# Machine-learning estimates for known or invented materials (not first-principles results)

Ba10H10Br2O6 in Cc
functional: ML-r2SCAN+rVV10
average electron effective mass: 2.17 m_e

Ni3MgFe2O8 in R-3m, Ni and Fe on each other's sites, charge: 0
functional: ML-r2SCAN+U
formation energy of a close antisite pair: 0.13 eV

Gd2 I1 O4 Sm1 in P4/mmm
functional: ML-DFT-r2SCAN
effective mass of a hole (m*h): 1.03 m_e

interface of GaP with In0.125Ga0.875As0.8125P0.1875, (001) orientation, at the in-plane lattice constant of InP
functional: ML-HSE06+SOC
remark: this method failed a lab check
band offset VBM(GaP) − VBM(In0.125Ga0.875As0.8125P0.1875): -0.14 eV

melt-quenched amorphous Zr18.8Ta6.7Al5.4Lu2.7O66.4
functional: ML-r2SCAN with HSE06's shift
remark: a learned potential made the glass; this method failed a lab check
predicted Tauc gap energy ET: 4.98 eV

CoGeS3 in C2/m, S vacancy
functional: ML-DD-RSH-CAM
remark: further charges may be stable
(1-/0) acceptor level above the valence band: 1.96 eV

Ag1 In5 Sr6 in Cmmm
functional: ML-DFT-r2SCAN
predicted band gap: 0.00 eV

zirconium orthogermanate in I41/a, interchange of one Ge atom and one Zr atom, charge: 0
functional: ML-DFT-r2SCAN
formation energy of a close antisite pair: 3.06 eV

SiS2(100) [Ibam] on PbZrO3(011) [Pbam]
functional: ML-r2SCAN+rVV10 with HSE06 band edges
band offset VBM(SiS2) − VBM(PbZrO3): -0.63 eV

SrTiO3(110) [Pm-3m] on Na2HgO2(001) [I4/mmm]
functional: ML-r2SCAN+rVV10 with HSE06 band edges
band offset VBM(SrTiO3) − VBM(Na2HgO2): -1.33 eV

Cl6 Ni1 Pt1 in R-3, O_Cl defect, optimal growth conditions for forming the defect
functional: ML-r2SCAN with HSE06 band edges
remark: further charges may be stable
formation energy ΔEf with the Fermi level at the center of the bandgap: 1.81 eV

interface of SrHf0.75Sn0.25O3 with BaTiO3, (001) orientation, at the in-plane lattice constant of PbSn0.5Ti0.5O3
functional: an ML model of a dielectric-dependent hybrid+SOC
remark: this method failed a lab check
band offset CBM(BaTiO3) − CBM(SrHf0.75Sn0.25O3): -2.70 eV

melt-quenched amorphous In32.4Si4.7Ga2O60.9
functional: ML-r2SCAN+rVV10
remark: a learned potential made the glass
Young's modulus: 103 GPa

Ba4 Ir3 O18 Sr2 Ta3 in P-3m1
functional: ML-DFT-r2SCAN
ΔHf: -2.69 eV/atom

TiZnSiO4·H2O in Cc
functional: ML-DFT-r2SCAN
electronic dielectric constant: 3.41

H4 Ni1 V1 in Cmcm
functional: ML-DFT-r2SCAN
B0: 103 GPa

Li2 Pr3 Pt3 in P63/mcm
functional: ML-DFT-r2SCAN
remark: 4f levels left out
predicted band gap: 0.00 eV

interface of KTa0.5Nb0.5O3 with LaAl0.5Y0.5O3, (001) orientation, at the in-plane lattice constant of Sr0.5Pb0.5Zr0.5Hf0.5O3
functional: an ML model of a dielectric-dependent hybrid+SOC
remark: this method failed a lab check
band offset CBM(LaAl0.5Y0.5O3) − CBM(KTa0.5Nb0.5O3): 3.21 eV

O1 Sc3 Zr5 in P63/mcm
functional: ML-DFT-r2SCAN
electrical resistivity at 300 K: 124 μΩ-cm

ω-hafnium metal, isolated In solute atom
functional: ML-DFT-r2SCAN
solution enthalpy referenced to the pure solute element: -0.49 eV

calcium orthosilicate in Cmc21, Ca_i defect, optimal growth conditions for forming the defect
functional: ML-r2SCAN with HSE06 band edges
remark: further charges may be stable
formation energy ΔEf with the Fermi level at the center of the bandgap: 4.70 eV

Cu4AgB2Pt13 in Pm
functional: ML-DFT-r2SCAN
electrical resistivity at 300 K: 24.4 μΩ-cm

Li2SO4·H2O in P21
functional: ML-DFT-HSE06
electronic dielectric constant: 2.14

Cs7SbTe2 in P2/m
functional: ML-r2SCAN+rVV10, without spin-orbit coupling, over all directions
average electron effective mass: 0.31 m_e

N4H10Cl4S2Te in P21
functional: ML-r2SCAN+rVV10
average electron effective mass: 1.34 m_e

Cs4 In1 Li3 Mg1 Te3 in C2/m
functional: ML-HSE06+D3
ΔHf: -0.91 eV/atom

PdIn–AlGaAs2(110) interface
functional: ML-DFT-r2SCAN
interfacial energy: 0.85 J m-2

Sr21Zr3Zn8Bi8 in Pmn21
functional: ML-r2SCAN+rVV10
plasma frequency ωp: 0.91 eV

Al1 Fe14 W1 in P4/mmm
functional: ML-DFT-r2SCAN
plasma frequency ωp: 3.37 eV

thallic chloride in C2/m
functional: ML-r2SCAN+rVV10
effective mass of a hole (m*h): 3.23 m_e

Cr1 O6 Sb2 in P21/c
functional: ML-r2SCAN+U and HSE06
electronic dielectric constant: 4.86

Ga6 Pt1 Sr1 Y1 in P6mm, (0001) surface
functional: ML-DFT-r2SCAN
WF: 2.76 eV